Surrogate-model predictions

According to ML-r2SCAN, vacancy-assisted Si on Ge sites (with V_Ge) in the -1 charge state in Ge (space group Fd-3m) (diamond-cubic) has a migration barrier of 1.11 eV.

At the ML-HSE06 level, the interstitial Mg atom in charge state 0 in hexagonal La2O3 shows an energy barrier for diffusion (excluding formation) of 0.97 eV.

At the ML-HSE06 level, the nearest-neighbour pair of P occupying one Si site and O occupying one Si site in silicon (remark: shallow levels aren't counted) shows a (0/-1) level measured from the valence band maximum of 1.03 eV.

At the estimated HSE06 level, substitutional B on the C site and the Li interstitial on neighbouring sites in 4H-SiC (remark: shallow levels aren't counted) shows a +1/0 level, VBM-referenced of 0.2 eV.

At the ML-HSE06 level, Ca on Si's site next to I on N's site in orthorhombic Si2N2O (remark: shallow levels aren't counted) shows a +2/+1 thermodynamic level (from VBM) of 0.9 eV.

According to estimated HSE06, the K_Al-Te_N pair in wurtzite AlN (remark: shallow levels aren't counted) has a transition level above valence band (+3/+1) of 0.92 eV.

At the ML-estimated HSE06 level, a Sr_Ga substitution beside strontium replacing a gallium atom in β-Ga2O3 shows a binding energy (positive if they attract) (Sr_Ga(-1) + Sr_Ga(-1) → Sr_Ga–Sr_Ga(-2)) of -0.28 eV.

At the estimated HSE06 level, the Ta_Hf-Co_i pair in Hf0.5Zr0.5O2 in hafnia's polar orthorhombic form, with Hf and Zr in alternate (001) planes (remark: shallow levels aren't counted) shows a thermodynamic -2/-3 level above the valence band of 5.12 eV.

At the surrogate HSE06 level, a complex of a Na_Ge substitution and scandium at a germanium site in rutile GeO2 (remark: shallow levels aren't counted) shows a -2/-3 level, VBM-referenced of 1.92 eV.

According to ML-predicted DFT-HSE06, a complex of vanadium at an interstitial site and Na at an interstitial site in cubic yttrium oxide (remark: shallow levels aren't counted) has a (+1/+2) CTL above the VBM of 4.21 eV.

According to estimated HSE06, K at a site normally held by Sn and Nb on the Sn sublattice on neighbouring sites in romarchite (SnO) has a fixed-charge binding energy (q = 0) of 0.29 eV.

According to ML-estimated HSE06, the Cu-on-Zn substitution immediately neighbouring the Sc-on-Zn substitution in wurtzite ZnO (space group P63mc) has a Fermi-level-dependent binding energy at the conduction band's bottom of 0.4 eV.